Surrogate-model predictions

compound & method & work of separation [J/m²] \\
\hline
Pmmn TaNi3(001) on C2/m NbTe2(20-1) & estimated r2SCAN+rVV10 & 1.8 \\
SiO₂(100) [I4̄2d]/NiO(100) [Fm3̄m] & estimated r2SCAN+rVV10 & 1.4 \\